Estimates for ideal, clean interfaces

Task: estimate the surrogate r2SCAN+rVV10 result for Li<sub>2</sub>S(111) grown on K<sub>2</sub>S(110).
Answer: W<sub>sep</sub> 0.4 J m⁻²

Q: What does surrogate r2SCAN+rVV10 give for Ta(111) grown on CaMg<sub>2</sub>N<sub>2</sub>(0001) (remark: this method failed a lab check: work of separation)?
A: The W<sub>sep</sub> is 2.19 J m⁻².

Q: What does surrogate r2SCAN+rVV10 give for Pd<sub>2</sub>Ge(10-10) grown on YAg(111)?
A: The W<sub>sep</sub> is 3.2 J m⁻².

Task: estimate the surrogate r2SCAN+rVV10 result for SrAg<sub>5</sub>(0001) grown on Co<sub>2</sub>MnGe(110).
Answer: W<sub>sep</sub> 2.37 J m⁻²

Task: estimate the surrogate r2SCAN+rVV10 result for Pnma Ir2Si(001) on Cmcm HfGe2(010).
Answer: W<sub>sep</sub> 3.73 J m⁻²

Task: estimate the surrogate r2SCAN+rVV10 result for Y<sub>2</sub>BiO<sub>2</sub>(001) grown on TiP<sub>2</sub>S<sub>6</sub>(100) (remark: this method failed a lab check: work of separation).
Answer: W<sub>sep</sub> 2.27 J m⁻²

Task: estimate the surrogate r2SCAN+rVV10 result for I4/mmm Ba2HfS4(001) on Ama2 Sr2SnS4(010).
Answer: W<sub>sep</sub> 0.46 J m⁻²

Task: estimate the surrogate r2SCAN+rVV10 result for Fd-3m YRh2(110) on P63/mmc MoS2(0001) (remark: this method failed a lab check: work of separation).
Answer: W<sub>sep</sub> 1.69 J m⁻²

Q: What does surrogate r2SCAN+rVV10 give for NbSi<sub>2</sub>(0001) grown on ZnF<sub>2</sub>(101) (remark: this method failed a lab check: work of separation)?
A: The W<sub>sep</sub> is 1.08 J m⁻².

Q: What does surrogate r2SCAN+rVV10 give for Sb(0001) on Zr-ended Zr2SnC(0001) (211 MAX structure) (remark: this method has passed no lab check, and failed one on pairs that react)?
A: The W<sub>sep</sub> is 2.79 J m⁻².

Q: What does surrogate r2SCAN+rVV10 give for Pnnm PtGe2(110) on R-3m PtCoO2(0001)?
A: The W<sub>sep</sub> is 4.25 J m⁻².

Q: What does surrogate r2SCAN+rVV10 give for Mg(0001) grown on LaRu<sub>2</sub>(100)?
A: The W<sub>sep</sub> is 2.32 J m⁻².

Q: What does surrogate r2SCAN+rVV10 give for TmMg(100) grown on HfW<sub>2</sub>(110)?
A: The W<sub>sep</sub> is 3.69 J m⁻².

Q: What does surrogate r2SCAN+rVV10 give for Fm-3m TaC(100) on R-3m CaGa2As2(11-20) (remark: this method failed a lab check: work of separation)?
A: The W<sub>sep</sub> is 1.12 J m⁻².

Task: estimate the surrogate r2SCAN+rVV10 result for P6/mmm AlB2(0001) on P312 SrGeTeO6(11-20) (remark: this method failed a lab check: work of separation).
Answer: W<sub>sep</sub> 3.85 J m⁻²

Q: What does surrogate r2SCAN+rVV10 give for LaCuO<sub>3</sub>(01-12) grown on RuSe<sub>2</sub>(100) (remark: this method failed a lab check: work of separation)?
A: The W<sub>sep</sub> is 1.34 J m⁻².

Task: estimate the surrogate r2SCAN+rVV10 result for Fm-3m ThSe(100) on Pnnm FeSe2(101) (remark: this method failed a lab check: work of separation).
Answer: W<sub>sep</sub> 1.92 J m⁻²

Q: What does surrogate r2SCAN+rVV10 give for Pt(111) grown on Y<sub>4</sub>C<sub>5</sub>(100)?
A: The W<sub>sep</sub> is 2.95 J m⁻².

Q: What does surrogate r2SCAN+rVV10 give for RhSi(110) grown on InGaO<sub>3</sub>(10-12) (remark: this method failed a lab check: work of separation)?
A: The W<sub>sep</sub> is 2.04 J m⁻².

Q: What does surrogate r2SCAN+rVV10 give for LiTl(110) grown on AlAsO<sub>4</sub>(10-12) (remark: this method failed a lab check: work of separation)?
A: The W<sub>sep</sub> is 2.62 J m⁻².

Q: What does surrogate r2SCAN+rVV10 give for Ti<sub>3</sub>Al(20-21) grown on Ag(100)?
A: The W<sub>sep</sub> is 2.87 J m⁻².

Task: estimate the surrogate r2SCAN+rVV10 result for Re(10-10) grown on CuCl(110) (remark: this method failed a lab check: work of separation).
Answer: W<sub>sep</sub> 1.88 J m⁻²

Q: What does surrogate r2SCAN+rVV10 give for Ru(10-11) grown on Mo<sub>5</sub>Ge<sub>3</sub>(110)?
A: The W<sub>sep</sub> is 5.22 J m⁻².

Task: estimate the surrogate r2SCAN+rVV10 result for MgGeAs<sub>2</sub>(110) grown on RbSmSe<sub>2</sub>(10-11).
Answer: W<sub>sep</sub> 0.39 J m⁻²

Q: What does surrogate r2SCAN+rVV10 give for Os(0001) grown on Ti<sub>5</sub>Si<sub>3</sub>(10-10)?
A: The W<sub>sep</sub> is 5.61 J m⁻².

Q: What does surrogate r2SCAN+rVV10 give for Pm-3m SrHg(110) on I4/mmm Sr3Ti2O7(001) (remark: this method failed a lab check: work of separation)?
A: The W<sub>sep</sub> is 0.87 J m⁻².

Task: estimate the surrogate r2SCAN+rVV10 result for Pnma Nb2C(100) on Pm-3n W(100).
Answer: W<sub>sep</sub> 5.78 J m⁻²

Q: What does surrogate r2SCAN+rVV10 give for Pnma AlO2H(100) on R-3 SbI3(0001)?
A: The W<sub>sep</sub> is 0.22 J m⁻².

Q: What does surrogate r2SCAN+rVV10 give for Ni<sub>3</sub>Si(100) grown on TaNi<sub>2</sub>(001)?
A: The W<sub>sep</sub> is 4.71 J m⁻².

Q: What does surrogate r2SCAN+rVV10 give for PtIn<sub>2</sub>(110) grown on MoO<sub>3</sub>(100) (remark: this method failed a lab check: work of separation)?
A: The W<sub>sep</sub> is 0.75 J m⁻².

Q: What does surrogate r2SCAN+rVV10 give for Fm-3m Pt(100) on R-3c GaF3(10-14) (remark: this method failed a lab check: work of separation)?
A: The W<sub>sep</sub> is 0.67 J m⁻².

Task: estimate the surrogate r2SCAN+rVV10 result for Li<sub>2</sub>CO<sub>3</sub>(001) covered by La(111) (remark: this method failed a lab check: a work of adhesion's change between two substrates).
Answer: W<sub>sep</sub> 0.53 J m⁻²